Approximate values: calculated results with some random noise added.

The approximate r2SCAN with HSE06 band edges data give the p-type barrier height for YCu5 on 4H-SiC(000-1) (remark: this method failed its lab check) as 1.1 eV.
Estimated p-type barrier height for HfPt<sub>3</sub>/AlN(000-1) (remark: this method failed its lab check) (approximate r2SCAN with HSE06 band edges): 3.28 eV.
Approximate r2SCAN with HSE06 band edges predicts the p-type barrier height for La<sub>2</sub>Sb/AlGaN<sub>2</sub>(10-10) (remark: this method failed its lab check) to be about 3.2 eV.
For Fm-3m InTe(111) on R-3m Bi2Te3(0001) (remark: this method failed a lab check: a barrier's change between two metals on one substrate), approximate r2SCAN+rVV10 with HSE06 band edges gives the p-type barrier height as about 0.78 eV.
The value we adopt for the approximate r2SCAN+rVV10 with HSE06 band edges p-type barrier height of a Ni<sub>3</sub>P(110) [I-4]/Bi<sub>2</sub>OS<sub>2</sub>(001) [P4/nmm] Schottky contact (remark: this method failed a lab check: a barrier's change between two metals on one substrate) is 1.35 eV.
